Estimated by a model fitted to DFT

{"formula": "I41/amd Sn(100) on I4/mcm Ta2Ni(110)", "xc": "ML-r2SCAN+rVV10", "work of separation [J/m²]": 3.35}
{"formula": "MgRh2O4(111) (Fd-3m)/CaWO4(101) (I4_1/a) interface", "xc": "ML-r2SCAN+rVV10", "work of separation [J/m²]": 1.69}
{"formula": "AuSn(0001) (P6_3/mmc)/Hf5Te4(110) (I4/m) interface", "xc": "ML-r2SCAN+rVV10", "work of separation [J/m²]": 1.36}
{"formula": "Sr(111) bonded to Ni2B(101)", "xc": "ML-r2SCAN+rVV10", "remark": "this method has passed no lab check, and failed one on pairs that react", "work of separation [J/m²]": 2.66}
{"formula": "MoO3(100) (Pnma)/TmOI(001) (P4/nmm) interface", "xc": "ML-r2SCAN+rVV10", "work of separation [J/m²]": 0.21}
{"formula": "Al(100) (Fm-3m)/Nb3Ge(100) (Pm-3n) interface", "xc": "ML-r2SCAN+rVV10", "work of separation [J/m²]": 3.93}
{"formula": "R-3m Tl2O(0001) on I4/mmm Ba3In2O6(001)", "xc": "ML-r2SCAN+rVV10", "work of separation [J/m²]": 0.42}
{"formula": "Ru(0001) (P6_3/mmc)/Tm(10-11) (P6_3/mmc) interface", "xc": "ML-r2SCAN+rVV10", "work of separation [J/m²]": 4.19}
{"formula": "Ti5Si3(10-10) (P6_3/mcm)/CsS(101) (Immm) interface", "xc": "ML-r2SCAN+rVV10", "remark": "this method failed a lab check: work of separation", "work of separation [J/m²]": 2.23}
{"formula": "P42/n Hf3Ge(100) on I4/mmm TiGa3(001)", "xc": "ML-r2SCAN+rVV10", "work of separation [J/m²]": 3.27}
{"formula": "Pm-3m LaZn(110) on Fd-3m HfMo2(110)", "xc": "ML-r2SCAN+rVV10", "work of separation [J/m²]": 3.3}
{"formula": "YGe3(010) (Cmcm)/AgScSe2(10-12) (P-3m1) interface", "xc": "ML-r2SCAN+rVV10", "remark": "this method failed a lab check: work of separation", "work of separation [J/m²]": 1.61}
{"formula": "InGaP2(112) (P-4m2) [zincblende (110)]/Si3Ge(112) (P-4m2) [diamond structure (110)] interface", "xc": "ML-r2SCAN+rVV10", "work of separation [J/m²]": 2.58}
{"formula": "Ru2B3(10-12) (P6_3/mmc)/RuB2(001) (Pmmn) interface", "xc": "ML-r2SCAN+rVV10", "work of separation [J/m²]": 4.92}
{"formula": "Cu3Al(001) (Pmmn)/Cu2MgSiSe4(010) (Pmn2_1) interface", "xc": "ML-r2SCAN+rVV10", "remark": "this method failed a lab check: work of separation", "work of separation [J/m²]": 1.02}
{"formula": "VIr3(110) (Pm-3m)/Ge2ON2(110) (Cmc2_1) interface", "xc": "ML-r2SCAN+rVV10", "remark": "this method failed a lab check: work of separation", "work of separation [J/m²]": 2.74}
{"formula": "NiAl(111) (Pm-3m)/SiS2(100) (Ibam) interface", "xc": "ML-r2SCAN+rVV10", "remark": "this method failed a lab check: work of separation", "work of separation [J/m²]": 0.62}
{"formula": "Cu2GeTe3(121) (Imm2)/TaSb2(10-1) (C2/m) interface", "xc": "ML-r2SCAN+rVV10", "work of separation [J/m²]": 0.75}
{"formula": "TaRu(101) (P4/mmm)/Tl(10-10) (P6_3/mmc) interface", "xc": "ML-r2SCAN+rVV10", "work of separation [J/m²]": 2.01}
{"formula": "YB12(100) (Fm-3m)/Ho2O3(100) (Ia-3) interface", "xc": "ML-r2SCAN+rVV10", "remark": "this method failed a lab check: work of separation", "work of separation [J/m²]": 1.47}
{"formula": "V3B4(112) (Immm)/PtSi(100) (Pnma) interface", "xc": "ML-r2SCAN+rVV10", "work of separation [J/m²]": 3.08}
{"formula": "Mo3Ge(100) (Pm-3n)/Ta2Te3(20-1) (C2/m) interface", "xc": "ML-r2SCAN+rVV10", "work of separation [J/m²]": 1.57}
{"formula": "VRh3(100) (Pm-3m)/Ni(100) (Fm-3m) interface", "xc": "ML-r2SCAN+rVV10", "work of separation [J/m²]": 5.16}
{"formula": "Rb2PtCl6(111) (Fm-3m)/Sc2O2S(0001) (P6_3/mmc) interface", "xc": "ML-r2SCAN+rVV10", "work of separation [J/m²]": 0.42}